Neural-network predictions for real and hypothetical materials (not first-principles results)

Compound	Space group	Method	Result
(100)-oriented Na<sub>2</sub>CeBiS<sub>4</sub> surface	P2/m	ML-r2SCAN	ionization potential (IP) 3.28 eV
Ba<sub>3</sub>FeNbO<sub>7</sub>	I4mm	ML-r2SCAN+U and HSE06	ε(0) 36.4